Surrogate-model predictions

Within surrogate HSE06, P on O's site next to Y on Hf's site in monoclinic HfO2 (space group P21/c) is found to have a complex binding energy (P_O^{3+} + Y_Hf^{-} → (P_O-Y_Hf)^{2+}, > 0 is attractive) of 1.01 eV.